ML-DFT-r2SCAN gives Yb₆Al₁₁ZnCu₁₁ (R3m) a minimum Drude plasma frequency over polarization directions of 3.0 eV.
ML-DFT-r2SCAN predicts that Ca₂MgAg₃Ga₄ (P4̄m2) has a minimum Drude plasma frequency over polarization directions of 5.3 eV.